| compound | method | remark | effective gate work function φ$_m$,eff [eV] |
|---|---|---|---|
| Pt$_3$Al deposited on a-ZrO$_2$, interfacial oxygen 2 nm⁻² | ML-r2SCAN meta-GGA | a learned potential made the glass; this method failed a lab check | 5.03 |
| Zn$_3$Au deposited on a-HfO$_2$, interfacial oxygen 7 nm⁻² | ML-r2SCAN meta-GGA | a learned potential made the glass; this method failed a lab check | 4.65 |